Rough figures, taken from calculations and perturbed at random

We ran approximate HSE06 hybrid DFT on a defect pair of Y replacing Hf and B replacing Si (YHf–BSi) in tetragonal hafnium orthosilicate (HfSiO4) (No. 141) and found that its complex binding energy (energy cost of separating the pair) for B_Si^{+1} + Y_Hf^{-1} -> (B_Si–Y_Hf)^{0} is 1.2 eV.
When a defect pair of a vacancy on the W sublattice and Cl replacing Se (VW–ClSe) in 2H-tungsten diselenide is calculated with approximate HSE06 hybrid DFT (remark: Cl_Se–v_W(-3) may not be converged; at or just beyond a band edge in HSE06), the (-3/-2) CTL above the VBM is 1.72 eV.
We ran approximate HSE06 hybrid DFT on C replacing O (CO) in monoclinic ordered Hf0.5Zr0.5O2 (No. 7) (ordered alloy) and found that its (-2/+2) CTL below the CBM is 2.56 eV.
When Al on Y's site next to Ge on Y's site in cubic Y2O3 (Ia-3) is calculated with approximate HSE06 hybrid DFT, the (+1/+2) CTL above the VBM is 0.78 eV.
When a defect pair of C replacing O and C replacing O (CO–CO) in orthorhombic hafnia (HfO2) (No. 29) is calculated with approximate HSE06 hybrid DFT (remark: a level of C_O–C_O may be missing), the (-1/0) CTL above the VBM is 4.32 eV.
When a defect pair of O replacing N and Hf replacing Al (ON–HfAl) in w-aluminum nitride is calculated with approximate HSE06 hybrid DFT, the (-1/0) CTL above the VBM is 5.14 eV.
We ran approximate HSE06 hybrid DFT on a defect pair of C replacing B and C replacing B (CB–CB) in c-boron nitride and found that its complex binding energy (energy cost of separating the pair) for C_B^{+1} + C_B^{+1} -> (C_B–C_B)^{+2} is -1.08 eV.
When S on P's site next to a vacancy of P in zinc-blende GaP (F-43m) is calculated with approximate HSE06 hybrid DFT (remark: S_P–v_P(-2) can rearrange into a lower defect; S_P–v_P can rearrange into a lower defect; v_P(-3) can rearrange into a lower defect; v_P can rearrange into a lower defect; a lower state of v_P(-3) may be missing), the complex binding energy (energy cost of separating the pair) for S_P^{+1} + V_P^{-3} -> (S_P–V_P)^{-2} is 0.8 eV.
When P migration by the vacancy mechanism in SiC (F-43m) (3C, on Si's site, paired with a vacancy of Si, charge 0, unpaired electrons: 1) is calculated with approximate r2SCAN meta-GGA, the three-dimensional migration energy is 4.63 eV.
When C on Si's site next to interstitial Cu in diamond cubic Si (Fd-3m) is calculated with approximate HSE06 hybrid DFT (remark: C_Si–Cu_i(0) is lower with its parts further apart), the complex binding energy (energy cost of separating the pair) for neutral pair from neutral constituents is -0.09 eV.
We ran approximate r2SCAN meta-GGA on W migration by the vacancy mechanism in TaC (Fm-3m) (rock-salt, on Ta's site, paired with a vacancy of Ta) and found that its three-dimensional migration energy is 4.84 eV.
When a defect pair of an interstitial H atom and N replacing O (H_i–N_O) in anatase titania (No. 141) is calculated with approximate HSE06 hybrid DFT (remark: the host may rearrange around N_O–H_i(+8); N_O–H_i(+8) may not be converged; the host may rearrange around N_O(+7); N_O(+7) may not be converged), the complex binding energy (energy cost of separating the pair) for N_O^{+7} + H_i^{+1} -> (N_O–H_i)^{+8} is -0.53 eV.
When N on Ge's site next to Sn on Ge's site in diamond-cubic Ge (Fd-3m) is calculated with approximate HSE06 hybrid DFT, the complex binding energy (energy cost of separating the pair) for N_Ge^{+1} + Sn_Ge^{0} -> (N_Ge–Sn_Ge)^{+1} is 0.71 eV.
We ran approximate HSE06 hybrid DFT on a defect pair of a vacancy on the Ga sublattice and In replacing Ga (VGa–InGa) in wurtzite gallium(III) nitride (remark: In_Ga–v_Ga(+1) can rearrange into a lower defect; In_Ga–v_Ga can rearrange into a lower defect) and found that its complex binding energy (energy cost of separating the pair) for In_Ga^{0} + V_Ga^{+1} -> (In_Ga–V_Ga)^{+1} is 0.14 eV.
When a defect pair of In replacing Sn and Al replacing Sn (InSn–AlSn) in rutile stannic oxide is calculated with approximate HSE06 hybrid DFT (remark: the host may rearrange around Al_Sn–In_Sn(+1)), the complex binding energy (energy cost of separating the pair) for Al_Sn^{+1} + In_Sn^{0} -> (Al_Sn–In_Sn)^{+1} is 1.66 eV.
When Cl on O's site next to Si on Zn's site in wurtzite ZnO (P63mc) is calculated with approximate HSE06 hybrid DFT, the complex binding energy (energy cost of separating the pair) for n-type limit, EF = Ec is -1.67 eV.
When Co migration by the interstitial mechanism in InP (F-43m) (zinc-blende, charge +1, unpaired electrons: 2) is calculated with approximate r2SCAN meta-GGA (remark: The search reached its limit of time before it had tried every likely hop, so a lower path is likelier than usual), the three-dimensional migration energy is 0.45 eV.
We ran approximate HSE06 hybrid DFT on a defect pair of an interstitial H atom and a substitutional Si atom (H_i–Si_C) in cubic carbon (C) (No. 227) (remark: Si_C–H_i(0) is lower with its parts further apart) and found that its (0/+1) CTL above the VBM is 2.26 eV.
We ran approximate HSE06 hybrid DFT on a defect pair of an interstitial H atom and N replacing O (H_i–N_O) in A-lanthana (remark: N_O–H_i(+5) may not be converged; N_O(+4) may not be converged) and found that its complex binding energy (energy cost of separating the pair) for N_O^{+4} + H_i^{+1} -> (N_O–H_i)^{+5} is 0.05 eV.
We ran approximate HSE06 hybrid DFT on a defect pair of Ge replacing Si and C replacing Si (GeSi–CSi) in alpha-quartz silicon dioxide (No. 154) and found that its complex binding energy (energy cost of separating the pair) for C_Si^{+1} + Ge_Si^{0} -> (C_Si–Ge_Si)^{+1} is 0.07 eV.
We ran approximate HSE06 hybrid DFT on a defect pair of N replacing S and Mo replacing W (NS–MoW) in tungstenite (tungsten disulphide) (No. 194) and found that its complex binding energy (energy cost of separating the pair) for Mo_W^{0} + N_S^{-1} -> (Mo_W–N_S)^{-1} is -0.44 eV.
When a defect pair of a vacancy on the N sublattice and B replacing Si (VN–BSi) in β-silicon nitride is calculated with approximate HSE06 hybrid DFT, the complex binding energy (energy cost of separating the pair) for EF = Ev + Eg/2 is 2.79 eV.
When Al on Ge's site next to P on Ge's site in α-quartz GeO2 (P3121) is calculated with approximate HSE06 hybrid DFT, the complex binding energy (energy cost of separating the pair) for EF = Ev + Eg/2 is 1.05 eV.
We ran approximate HSE06 hybrid DFT on a defect pair of an interstitial H atom and a vacancy on the O sublattice (H_i–V_O) in β-gallium(III) oxide (No. 12) and found that its complex binding energy (energy cost of separating the pair) for Fermi level at the host's own trapped hole's level is -0.62 eV.